Task: estimate the ML-r²SCAN result for a crystalline ScN gate electrode on Al2O3 (remark: a learned potential made the glass; this method failed a lab check).
Answer: EWF 3.95 eV

Q: What does ML-r²SCAN give for YSb on amorphous Al2O3 (remark: a learned potential made the glass; this method failed a lab check)?
A: The EWF is 3.48 eV.

Task: estimate the ML-r²SCAN result for a crystalline IrRu gate electrode on ZrO2 (remark: a learned potential made the glass; this method failed a lab check).
Answer: EWF 4.76 eV

Q: What does ML-r²SCAN give for an Ir3V gate electrode on Al2O3 (remark: a learned potential made the glass; this method failed a lab check)?
A: The EWF is 4.76 eV.

Q: What does ML-r²SCAN give for a Ca3Y gate electrode on HfSiO4 (remark: a learned potential made the glass; this method failed a lab check)?
A: The EWF is 3.64 eV.

Task: estimate the ML-r²SCAN result for a Ru3W gate electrode on HfO2 (remark: a learned potential made the glass; this method failed a lab check).
Answer: EWF 4.26 eV

Task: estimate the ML-r²SCAN result for a BiTi gate electrode on Al2O3 (remark: a learned potential made the glass; this method failed a lab check).
Answer: EWF 4.11 eV

Task: estimate the ML-r²SCAN result for crystalline TiN on amorphous Al2O3 with 4.5 O/nm² between them (remark: a learned potential made the glass; this method failed a lab check).
Answer: EWF 5.42 eV

Q: What does ML-r²SCAN give for a crystalline MoAlN2 gate electrode on ZrO2 (remark: a learned potential made the glass; this method failed a lab check)?
A: The EWF is 3.65 eV.

Task: estimate the ML-r²SCAN result for a HfY gate electrode on Al2O3 (remark: a learned potential made the glass; this method failed a lab check).
Answer: EWF 3.42 eV

Task: estimate the ML-r²SCAN result for an Au3Nb gate electrode on SiO2 (remark: a learned potential made the glass; this method failed a lab check).
Answer: EWF 4.55 eV

Task: estimate the ML-r²SCAN result for a crystalline Mo3ZrN4 gate electrode on HfO2, with 7 O/nm² at the interface (remark: a learned potential made the glass; this method failed a lab check).
Answer: EWF 4.83 eV

Q: What does ML-r²SCAN give for a Ti3Sb gate electrode on HfO2 (remark: a learned potential made the glass; this method failed a lab check)?
A: The EWF is 3.54 eV.

Q: What does ML-r²SCAN give for a crystalline Hf3MoN4 gate electrode on HfO2 (remark: a learned potential made the glass; this method failed a lab check)?
A: The EWF is 3.70 eV.

Q: What does ML-r²SCAN give for a largely disordered RuSc gate electrode on Al2O3, with 4.5 O/nm² at the interface (remark: a learned potential made the glass; this method failed a lab check)?
A: The EWF is 3.55 eV.

Q: What does ML-r²SCAN give for a crystalline Ta3Re gate electrode on ZrO2 (remark: a learned potential made the glass; this method failed a lab check)?
A: The EWF is 3.75 eV.